Surrogate-model predictions

Q: What does ML-r²SCAN+rVV10 give for orthorhombic Rb$_2$Se$_3$(110) on top of cubic BaF$_2$(111)?
A: The work of separation is 0.27 J m-2.

Task: estimate the ML-r²SCAN+rVV10 result for orthorhombic PdSi(101) on top of rhombohedral RbSmSe$_2$(10$\bar{1}$1) (remark: this method failed a lab check: work of separation).
Answer: work of separation 0.61 J m-2